{"compound": "tetragonal MgMo2O6", "space_group": "P42/mnm", "system": "Mg-site Cr", "method": "ML-r²SCAN with HSE06 band edges", "remark": "further charges may be stable", "trap level Et − Ev (1−/0) [eV]": 2.00}
{"compound": "hexagonal Sr7Ir6 (12-31) surface", "space_group": "P63/m", "method": "ML-DFT (r2SCAN)", "WF [eV]": 2.54}
{"compound": "amorphous Zr63Si30Cu7 oxide", "method": "ML-r²SCAN+rVV10", "remark": "a learned potential made the glass", "ρ [g cm⁻³]": 4.51}
{"compound": "Re3Mn on amorphous HfO2 with 4.5 O/nm² between them", "method": "ML-DFT (r2SCAN)", "remark": "a learned potential made the glass; this method failed a lab check", "effective work function [eV]": 4.47}